Machine-learning estimates, not calculations

{"formula": "tetragonal TiAl₃(112) on a perovskite YScO₃(110) substrate", "xc": "surrogate r2SCAN+rVV10", "remark": "this method failed a lab check: work of separation", "separation work [J/m^2]": 1.6}
{"formula": "Im-3m Ta(100) on I-42d CdSnP2(110)", "xc": "surrogate r2SCAN+rVV10", "remark": "this method failed a lab check: work of separation", "separation work [J/m^2]": 3.5}
{"formula": "hexagonal La₁₀Si₈O₃(101̄0) on a tetragonal FePt(101) substrate", "xc": "surrogate r2SCAN+rVV10", "separation work [J/m^2]": 2.8}
{"formula": "Ccce AuSn4(010) on Im-3m Cr(100)", "xc": "surrogate r2SCAN+rVV10", "separation work [J/m^2]": 2.6}
{"formula": "Pt(111)/TiSi₂(010) (C49 type)", "xc": "surrogate r2SCAN+rVV10", "remark": "this method has passed no lab check, and failed one on pairs that react", "ideal work of separation (W_sep) [J/m^2]": 4.9}
{"formula": "B2 TiTc(111) on a trigonal GeO₂(101̄0) substrate", "xc": "surrogate r2SCAN+rVV10", "remark": "this method failed a lab check: work of separation", "separation work [J/m^2]": 3.9}
{"formula": "tetragonal SrMoO₄(001) on a tetragonal Sr₃Ti₂O₇(001) substrate", "xc": "surrogate r2SCAN+rVV10", "separation work [J/m^2]": 0.8}
{"formula": "P-31c Ti3O(10-10) on P4/mmm CoPt(101)", "xc": "surrogate r2SCAN+rVV10", "separation work [J/m^2]": 4.2}
{"formula": "Fm-3m Co2FeAl(111) on I4/mcm Fe2B(101)", "xc": "surrogate r2SCAN+rVV10", "separation work [J/m^2]": 4}
{"formula": "hexagonal NdGa₂(101̄1) on a monoclinic Pt₅Se₄(001) substrate", "xc": "surrogate r2SCAN+rVV10", "separation work [J/m^2]": 2.1}
{"formula": "Ag(111)/C-terminated antiperovskite-structured Ti₃AlC(001)", "xc": "surrogate r2SCAN+rVV10", "remark": "this method has passed no lab check, and failed one on pairs that react", "ideal work of separation (W_sep) [J/m^2]": 2.1}
{"formula": "Y(0001)/Zr-terminated orthorhombic perovskite-structured SrZrO₃(010)", "xc": "surrogate r2SCAN+rVV10", "remark": "this method failed a lab check: a work of adhesion's change between two substrates", "ideal work of separation (W_sep) [J/m^2]": 1.9}